a-Si$_{17.7}$Ti$_{13.4}$La$_{5.1}$O$_{52.4}$N$_{11.5}$; ML-DFT (r2SCAN) (remark: a learned potential made the glass); estimated E$_{g}$ (with band tails): 2.37 eV
amorphous Al58Sb39Ti3 oxide; ML-DFT (r2SCAN) (remark: a learned potential made the glass); estimated E$_{g}$ (with band tails): 3.01 eV
amorphous germanium-antimony-selenium-sulfur (37 at.% Ge, 15 at.% Sb, 18 at.% Se and 30 at.% S); ML-r2SCAN+D3 (remark: a learned potential made the glass); estimated energy gap excluding band tails: 1.42 eV
a-Si$_{22.3}$Mg$_{11.3}$Sc$_{4.2}$O$_{62.2}$; ML-hybrid DFT (HSE06) (remark: a learned potential made the glass); estimated E$_{g}$ (with band tails): 5.58 eV
amorphous gallium-germanium-tellurium-sulfur (14 at.% Ga, 24 at.% Ge, 47 at.% Te and 15 at.% S); ML-r2SCAN+D3 (remark: a learned potential made the glass); estimated energy gap excluding band tails: 1.13 eV
amorphous As31Ge7Ga11S51; ML-hybrid DFT (HSE06) (remark: a learned potential made the glass); estimated energy gap excluding band tails: 2.32 eV
amorphous germanium-arsenic-tellurium-selenium-sulfur (10 at.% Ge, 39 at.% As, 15 at.% Te, 12 at.% Se and 24 at.% S); ML-hybrid DFT (HSE06) (remark: a learned potential made the glass); estimated energy gap excluding band tails: 1.96 eV
amorphous antimony-tellurium-selenium-sulfur (14 at.% Sb, 33 at.% Te, 42 at.% Se and 11 at.% S); ML-r2SCAN+D3 (remark: a learned potential made the glass); estimated energy gap excluding band tails: 1.03 eV
amorphous Sb27As16Se34S23; ML-hybrid DFT (HSE06) (remark: a learned potential made the glass); estimated energy gap excluding band tails: 2.03 eV
a-Si$_{33.7}$Sc$_{1.5}$Mg$_{1.5}$O$_{48.2}$N$_{15.2}$; ML-DFT (r2SCAN) (remark: a learned potential made the glass); estimated E$_{g}$ (with band tails): 3.47 eV
a-Ge$_{25.9}$Al$_{11}$Sc$_{2.4}$O$_{38.2}$N$_{22.5}$; ML-DFT (r2SCAN) (remark: a learned potential made the glass); estimated E$_{g}$ (with band tails): 2.81 eV
a-Si$_{24.9}$Sc$_{7.7}$La$_{2.5}$O$_{65}$; ML-DFT (r2SCAN) (remark: a learned potential made the glass); estimated E$_{g}$ (with band tails): 4.38 eV